Estimates for ideal, clean interfaces

estimated r2SCAN+rVV10 predicts that F-43m CdSe(110) on Pnma LaInO3(001) has an interfacial work of separation of 1.19 J m⁻². estimated r2SCAN+rVV10 predicts that P63/mmc Mg(0001) on Pbam Bi2Al4O9(100) (remark: this method failed a lab check: work of separation) has an interfacial work of separation of 0.48 J m⁻².